Wherever a method is named below, the value is a machine-learned estimate of what it would give, not a calculation or measurement. Some random noise has been added.

The complex binding energy (positive means attraction) for neutral defects that ML-predicted HSE assigns to a complex of selenium substituting for sulfur and a gold interstitial in molybdenite (MoS2) (P6_3/mmc) is about 0.1 eV.
For a pair made of an yttrium atom occupying a gallium lattice site and a germanium atom occupying a gallium lattice site in GaAs, the binding energy for neutral pair from neutral constituents (energy cost of separating the pair) expected from ML-predicted HSE is about 0.5 eV.
The binding energy Eb (positive means attraction) for neutral pair from neutral constituents that ML-predicted HSE assigns to Si on O's site next to interstitial vanadium in monoclinic HfO2 (P21/c) is about 2.64 eV.
In the ML-predicted HSE description of the titanium-silver pair (Ti_Be–Ag_i) in wurtzite beryllia (P63mc), the binding energy (positive if they attract) (between neutral defects) is about 1.2 eV.
[ML-predicted HSE] The association energy (> 0 is attractive) for neutral pair from neutral constituents for lanthanum-site palladium complexed with lanthanum-site sodium in hexagonal La₂O₃ is about -0.7 eV.
